Estimates, from a fitted model

For each compound: ML-estimated band gap [eV]; ML-estimated Debye temperature [kelvins]
AgGaS$_{1.95}$O$_{0.05}$ (Pna2$_{1}$), 2.71 254
Cs6Ti3SnGe3S13, 1.91 197
Cs$_{2}$Se$_{0.5}$S$_{0.5}$, 3.04 117
AgBr$_{2}$Se$_{4}$, 1.67 136
EuHCl0.2Br0.8 (P4/nmm), 2.34 221
VSb(TeO$_{4}$)$_{2}$, 2.67 343
Sr$_{2}$YInS$_{5}$, 3.00 280
Mg$_{3}$H$_{2}$W$_{2}$O$_{10}$, 4.17 441